Crystal	Space group	Case	Functional	Result
SrAlZn$_{4}$P$_{7}$	I$\bar{4}$, no. 82	T = 300 K	ML-DFT (r2SCAN)	phonon thermal conductivity of the isotopically pure crystal 2.6 W m⁻¹ K⁻¹
loellingite FeAs$_{2}$(010)/tetragonal Ba$_{2}$SnO$_{4}$(001) junction	-	-	ML-r²SCAN+rVV10 with HSE06 band edges	valence band offset (FeAs$_{2}$ relative to Ba$_{2}$SnO$_{4}$) 0.3 eV